Surrogate-model predictions

Calculations on diffusion of interstitial chlorine in gallium nitride (GaN) (q=+3) with estimated HSE06 yield a migration barrier of 1.61 eV.